Machine-learning estimates, not calculations

- zinc-blende ZnTe, migration of the Co interstitial, doubly positive: ML-predicted HSE migration barrier 0.51 eV
- cubic yttrium sesquioxide, O_i–Ni_i pair: ML-HSE (remark: shallow levels aren't counted) charge-state transition level (-/2-) referenced to the VBM 3.76 eV
- hafnium(IV) oxide in Pca21, Fe_Hf–Ag_Hf pair: ML-estimated HSE (remark: shallow levels aren't counted) charge-state transition level (0/-) referenced to the VBM 1.02 eV
- ordered Hf0.5Zr0.5O2 in Pc, Ca_Hf–Ca_Hf pair, alloy in an ordered configuration: estimated HSE E_bind (positive if bound) for neutral defects 0.7 eV
- α-Al2O3 in R-3c, vacancy of Al next to a vacancy of Al: estimated HSE (remark: shallow levels aren't counted) charge-state transition level (5-/6-) referenced to the VBM 2.99 eV
- bixbyite In2O3 in Ia-3, B on In's site next to Ta on In's site: ML-predicted HSE E_bind (positive if bound) for (B_In-Ta_In)^3+ formed from B_In^+ + Ta_In^2+ -0.11 eV
- zinc-blende gallium monoarsenide, W_Ga–N_As pair: estimated HSE (remark: shallow levels aren't counted) charge-state transition level (+/0) referenced to the VBM 0.94 eV
- 4H-carborundum in P63mc, Ti_Si–Ni_Si pair: ML-predicted HSE (remark: shallow levels aren't counted) charge-state transition level (-/2-) referenced to the VBM 2.15 eV
- diamond cubic elemental silicon in Fd-3m, K_Si–Al_Si pair: ML-HSE E_bind (positive if bound) for (Al_Si-K_Si)^+ formed from Al_Si^- + K_Si^2+ 1.55 eV
- α-quartz SiO2 in P3221, Mg on Si's site next to interstitial Na: ML-predicted HSE E_bind (positive if bound) for (Mg_Si-Na_i)^- formed from Mg_Si^2- + Na_i^+ 2.6 eV
- 2H-tungsten(IV) selenide, Se_W–Sb_W pair: ML-estimated HSE E_bind (positive if bound) for (Sb_W-Se_W)^2- formed from Sb_W^- + Se_W^- -0.33 eV
- zinc-blende aluminium arsenide, migration of the vanadium interstitial, doubly positive: estimated r²SCAN migration barrier 1.64 eV
- zinc-blende indium monophosphide in F-43m, Mn_i–Hf_In pair: surrogate HSE E_bind (positive if bound) for neutral defects 0.16 eV
- zinc-blende gallium(III) antimonide, Cu_i–C_Sb pair: ML-HSE E_bind (positive if bound) for (C_Sb-Cu_i)^0 formed from C_Sb^- + Cu_i^+ 0.38 eV
- wurtzite zinc monoxide, migration of the Ga interstitial, singly positive: ML-estimated HSE migration barrier 0.95 eV
- GeO2 in P42/mnm, Cr migration by the interstitial mechanism, rutile, charge +1: ML-r²SCAN migration barrier 0.5 eV
- hafnon (hafnium(IV) silicate), Y_Si–Mg_Si pair: ML-predicted HSE E_bind (positive if bound) for p-type limit, EF = Ev 0.36 eV
- zinc-blende gallium monophosphide in F-43m, P_i–Be_Ga pair: ML-predicted HSE E_bind (positive if bound) for (Be_Ga-P_i)^- formed from Be_Ga^- + P_i^0 0.62 eV
- ZrSiO4 in I41/amd, Sn on Zr's site next to interstitial Co: ML-HSE (remark: shallow levels aren't counted) charge-state transition level (3+/2+) referenced to the VBM 0.79 eV
- zinc-blende cadmium(II) telluride, migration of the Sn interstitial, doubly positive: ML-estimated r²SCAN migration barrier 0.85 eV
- monoclinic zirconium(IV) oxide, Sn_Zr–Mg_Zr pair: estimated HSE E_bind (positive if bound) for (Mg_Zr-Sn_Zr)^+ formed from Mg_Zr^+ + Sn_Zr^0 0.33 eV
- molybdenite (moly disulfide) in P63/mmc, Cu_i–V_Mo pair: surrogate HSE E_bind (positive if bound) for (V_Mo-Cu_i)^- formed from V_Mo^2- + Cu_i^+ 1.81 eV
- diamond-cubic carbon, migration of the O_C–V_C pair, net charge 0: surrogate r²SCAN migration barrier 6.14 eV
- β-trisilicon tetranitride in P63/m, Zr_Si–As_N pair: ML-predicted HSE E_bind (positive if bound) for (As_N-Zr_Si)^- formed from As_N^0 + Zr_Si^- 0.31 eV